Output of a DFT surrogate for possibly hypothetical materials (not calculations)

SrMnFeGe2 [I-4m2] was studied in ML-DFT (r2SCAN), where its lowest volume plasmon energy Ep equals 14.5 eV.
Within ML-DFT (r2SCAN), GaIr₂Co₅ [Cmmm] is found to have a lowest volume plasmon energy Ep of 20.3 eV.